A fitted model's guesses for known or invented materials

Q: What does ML-r2SCAN give for CrRh2B4 (C2/m)?
A: The lead of parallel spins over the best other order is -51 meV per magnetic atom.